Machine-learning estimates, not calculations

formula & symmetry & system & theory & remark & result \\
\hline
monoclinic hafnium dioxide & #14 & I replacing O paired with interstitial Cu (I$_{O}$–Cu$_{i}$) & ML-DFT-HSE06 & shallow levels aren't counted & (6+/5+) thermodynamic transition level below the conduction band edge 5.37 eV \\
low quartz (silicon dioxide) & - & Be replacing Si paired with a vacancy on the Si sublattice (Be$_{Si}$–V$_{Si}$) & ML-predicted DFT-HSE06 & - & E$_b$ for (Be$_{Si}$-V$_{Si}$)$^{×}$ formed from Be$_{Si}^{×}$ + V$_{Si}^{×}$ (energy released on pairing) 2.36 eV \\
3C-SiC & F-43m & Cl on C's site next to Mg on Si's site & ML-DFT-HSE06 & - & E$_b$ for (Cl$_{C}$-Mg$_{Si}$)$^{×}$ formed from Cl$_{C}^{••}$ + Mg$_{Si}$′′ (energy released on pairing) 3.22 eV \\
α-aluminium oxide & #167 & Cl replacing O paired with Li replacing Al (Cl$_{O}$–Li$_{Al}$) & surrogate DFT-HSE06 & - & E$_b$ for (Cl$_{O}$-Li$_{Al}$)$^{×}$ formed from Cl$_{O}^{•}$ + Li$_{Al}$′ (energy released on pairing) 1.65 eV \\